Estimates for ideal, clean interfaces

trigonal MgCl₂(0001)/cubic SiC₂N₄(110) interface by ML-predicted r²SCAN+rVV10 → work of separation 0.05 J/m²
CuAu(101) in contact with zircon-structured HfSiO₄(101) by ML-predicted r²SCAN+rVV10 (remark: this method failed a lab check: a work of adhesion's change between two substrates) → work of separation 0.99 J/m²
orthorhombic SiS₂(010)/tetragonal Rb₂HgO₂(101) interface by ML-predicted r²SCAN+rVV10 → work of separation 0.17 J/m²
Ir(111) on N-ended Ta2N(−12−11) (ε-Fe2N structure) by ML-predicted r²SCAN+rVV10 (remark: this method has passed no lab check, and failed one on pairs that react) → work of separation 4.37 J/m²
orthorhombic TiB(001)/cubic HfO₂(110) interface by ML-predicted r²SCAN+rVV10 (remark: this method failed a lab check: work of separation) → work of separation 2.5 J/m²
cubic LaZn(100)/cubic CoAl₂O₄(100) interface by ML-predicted r²SCAN+rVV10 (remark: this method failed a lab check: work of separation) → work of separation 3.3 J/m²
Cr(110) in contact with C-terminated antiperovskite-structured Ti₃AlC(001) by ML-predicted r²SCAN+rVV10 (remark: this method has passed no lab check, and failed one on pairs that react) → work of separation 3.64 J/m²
I4/mmm ZrH2(112) on Pm-3m TmIn3(100) by ML-predicted r²SCAN+rVV10 → work of separation 2.09 J/m²
cubic Al(110)/tetragonal CuInTe₂(001) interface by ML-predicted r²SCAN+rVV10 (remark: this method failed a lab check: work of separation) → work of separation 0.96 J/m²
rhombohedral Al₂O₃(011̄2)/tetragonal AgTaF₆(001) interface by ML-predicted r²SCAN+rVV10 → work of separation 1.31 J/m²
Pnma SrRuO3(010) on P4/nmm InBi(001) by ML-predicted r²SCAN+rVV10 → work of separation 0.82 J/m²
cubic Cu(111)/hexagonal LiPd(101̄1) interface by ML-predicted r²SCAN+rVV10 → work of separation 2.66 J/m²
tetragonal In(101)/cubic Fe₃Al(110) interface by ML-predicted r²SCAN+rVV10 → work of separation 2.23 J/m²
trigonal MgAl₂C₂(0001)/cubic BeS(111)B interface by ML-predicted r²SCAN+rVV10 → work of separation 1.67 J/m²
Pnnm Ti2Se(010) on P63/mmc Lu(0001) by ML-predicted r²SCAN+rVV10 → work of separation 2.96 J/m²
tetragonal Ni₃P(110)/orthorhombic YGe(010) interface by ML-predicted r²SCAN+rVV10 → work of separation 2.58 J/m²
hexagonal TaS₂(0001)/orthorhombic YCuS₂(001) interface by ML-predicted r²SCAN+rVV10 (remark: this method failed a lab check: work of separation) → work of separation 0.33 J/m²
cubic ScSe(100)/cubic Ir(110) interface by ML-predicted r²SCAN+rVV10 → work of separation 3.42 J/m²
Cmcm YGe3(010) on Pnma Ru2Si(001) by ML-predicted r²SCAN+rVV10 → work of separation 3.68 J/m²
Nb(110) on YPO4(100) (zircon structure) by ML-predicted r²SCAN+rVV10 (remark: this method failed a lab check: a work of adhesion's change between two substrates) → work of separation 1.2 J/m²
trigonal TiSe₂(0001)/rhombohedral Ca₂Pt₃O₈(0001) interface by ML-predicted r²SCAN+rVV10 (remark: this method failed a lab check: work of separation) → work of separation 0.58 J/m²
Fm-3m LaS(100) on C2 Ni5Ge3(100) by ML-predicted r²SCAN+rVV10 → work of separation 2.14 J/m²
Fm-3m AcH2(111) on I41/amd Sn(110) by ML-predicted r²SCAN+rVV10 → work of separation 1.29 J/m²
hexagonal Zr(0001)/orthorhombic CrB₄(100) interface by ML-predicted r²SCAN+rVV10 → work of separation 5.66 J/m²